Task: estimate the ML-r2SCAN meta-GGA result for Ag2Ge3 in P-3m1.
Answer: transverse sound speed 1.70 km/s

Q: What does ML-r2SCAN meta-GGA give for rhombohedral Cr3In3Au2Se8 in #146?
A: The transverse sound speed is 1.72 km/s.

Q: What does ML-r2SCAN meta-GGA give for tetragonal LaCeSn2Se2S4 in #115?
A: The transverse sound speed is 2.32 km/s.

Task: estimate the ML-r2SCAN meta-GGA result for monoclinic Au12Zn5Al2 in #12.
Answer: transverse sound speed 1.28 km/s

Q: What does ML-r2SCAN+rVV10 give for CuSbMnS3 in P21/m?
A: The transverse sound speed is 2.04 km/s.

Task: estimate the ML-r2SCAN meta-GGA result for tetragonal NbCu4Si2 in #136.
Answer: transverse sound speed 3.24 km/s

Task: estimate the ML-r2SCAN meta-GGA result for GdHf4TiIn6 in R-3m.
Answer: transverse sound speed 2.28 km/s

Task: estimate the ML-r2SCAN meta-GGA result for tetragonal Zr16Co6Sb3P5 in #82.
Answer: transverse sound speed 3.20 km/s

Task: estimate the ML-r2SCAN meta-GGA result for Sr6MnCu in P-6m2.
Answer: transverse sound speed 1.57 km/s

Q: What does ML-r2SCAN meta-GGA give for trigonal Sc2MgRh3 in #164?
A: The transverse sound speed is 3.03 km/s.

Task: estimate the ML-r2SCAN meta-GGA result for orthorhombic SiSn7Sb8Au16 in #47.
Answer: transverse sound speed 1.37 km/s

Task: estimate the ML-r2SCAN meta-GGA result for Hf3Pt2Ir in P4/mmm.
Answer: transverse sound speed 1.59 km/s

Task: estimate the ML-r2SCAN meta-GGA result for trigonal Sr2Mg4Si2Ag5 in #143.
Answer: transverse sound speed 2.25 km/s

Q: What does ML-r2SCAN meta-GGA give for VMo in Cm?
A: The transverse sound speed is 2.99 km/s.

Q: What does ML-r2SCAN+rVV10 give for Ba6InN in C2/m?
A: The transverse sound speed is 1.31 km/s.

Q: What does ML-r2SCAN meta-GGA give for orthorhombic Tb2Co3Au5 in #38?
A: The transverse sound speed is 1.70 km/s.

Q: What does ML-r2SCAN meta-GGA give for tetragonal Ca2IrAlC in #123?
A: The transverse sound speed is 3.15 km/s.

Task: estimate the ML-r2SCAN+rVV10 result for tetragonal CsAu2Bi2 in #139.
Answer: transverse sound speed 1.136 km/s

Task: estimate the ML-r2SCAN+rVV10 result for MnSbS2I in Cc.
Answer: transverse sound speed 2.00 km/s

Task: estimate the ML-r2SCAN meta-GGA result for cubic Bi2Ru2O7 in #227.
Answer: transverse sound speed 3.17 km/s

Q: What does ML-r2SCAN meta-GGA give for triclinic Ag5In4 in #2?
A: The transverse sound speed is 1.37 km/s.

Q: What does ML-r2SCAN meta-GGA give for cubic MnRhHfBe in #216?
A: The transverse sound speed is 2.17 km/s.

Q: What does ML-r2SCAN+rVV10 give for cubic SnH2F2 in #229?
A: The transverse sound speed is 1.49 km/s.

Q: What does ML-r2SCAN meta-GGA give for Pd5Zn3 in P63/mcm?
A: The transverse sound speed is 2.15 km/s.

Q: What does ML-r2SCAN+rVV10 give for rhombohedral TlLaSe2 in #166?
A: The transverse sound speed is 1.81 km/s.

Task: estimate the ML-r2SCAN meta-GGA result for orthorhombic Zr15Ti9V6Pd5Pt5Au5 in #63.
Answer: transverse sound speed 2.58 km/s

Task: estimate the ML-r2SCAN+U result for trigonal ScTiO in #156.
Answer: transverse sound speed 4.18 km/s

Task: estimate the ML-r2SCAN meta-GGA result for hexagonal UTeGa in #189.
Answer: transverse sound speed 1.97 km/s

Q: What does ML-r2SCAN+rVV10 give for monoclinic La4Sb3N2 in #12?
A: The transverse sound speed is 1.84 km/s.

Q: What does ML-r2SCAN+U give for rhombohedral ScNi4Mg3O12 in #166?
A: The transverse sound speed is 4.27 km/s.

Q: What does ML-r2SCAN meta-GGA give for DyRhCu in Pnma?
A: The transverse sound speed is 1.82 km/s.

Q: What does ML-r2SCAN meta-GGA give for monoclinic Ir4ZnAs3 in #6?
A: The transverse sound speed is 2.20 km/s.